crystal	symmetry	functional	result
NaSr3GaSbAsTe2	P21/c	ML-r²SCAN+rVV10	effective mass of electrons 0.45 m_e
Cu3Si2	R-3c	ML-r²SCAN	Drude plasma frequency 5.83 eV
In10 O19 Si2	Cmc2_1	ML-r²SCAN	bulk modulus B 128 GPa
(110)-oriented Fe5 Ga3 surface	Im-3m	ML-r²SCAN	r2SCAN E_ad(OH) -0.69 eV